# Values estimated by a neural network for real and hypothetical materials (not calculations)

Crystal; Space group; Method; Remark; Result
ScRh/SiGe(110) contact; -; ML-r2SCAN with HSE06 band edges; this method failed a lab check; electron barrier 0.52 eV
ThHf3O8; P4/nbm; ML-DFT (r2SCAN); -; static permittivity 38.6